ML estimates for real and hypothetical materials (not simulated directly):

Task: estimate the ML-r2SCAN+U result for Lu$_{2}$MgMnO$_{6}$ [P2$_{1}$/c].
Answer: average elastic wave velocity v$_{m}$ 3.93 km s⁻¹